Estimated by a model fitted to DFT

Q: What does ML-predicted HSE06 give for the nearest-neighbour pair of one Sn atom in place of a host Hf atom and interstitial C in monoclinic HfO2 (P21/c) (remark: shallow levels aren't counted)?
A: The ε(-2/-4) referenced to the valence band edge is 4.9 eV.